Machine-learning estimates, not calculations

P4/mmm FeNi(001) on P63/mmc Li3P(10-10) / ML-predicted r²SCAN+rVV10 (remark: this method failed a lab check: work of separation) / work of separation W_sep 1.35 J/m²
trigonal La2O3(0001)/cubic TmN(100) interface / ML-predicted r²SCAN+rVV10 / work of separation W_sep 1.1 J/m²
R-3c AlF3(01-12) on I4/mmm OsAl2(001) / ML-predicted r²SCAN+rVV10 / work of separation W_sep 0.68 J/m²
orthorhombic Li3PO4(100)/tetragonal GdVO4(110) interface / ML-predicted r²SCAN+rVV10 / work of separation W_sep 0.64 J/m²
Ba(110) on HfO2(210) (polar orthorhombic hafnia structure) / ML-predicted r²SCAN+rVV10 (remark: this method failed a lab check: a work of adhesion's change between two substrates) / work of separation W_sep 1.33 J/m²
P21/m ZrTe3(10-1) on P6/mmm YbSi2(10-11) / ML-predicted r²SCAN+rVV10 / work of separation W_sep 1.09 J/m²
orthorhombic ZrSi2(021)/tetragonal Hf2Si(211) interface / ML-predicted r²SCAN+rVV10 / work of separation W_sep 3.31 J/m²
hexagonal MoP(10-10)/cubic TaC(100) interface / ML-predicted r²SCAN+rVV10 / work of separation W_sep 2.18 J/m²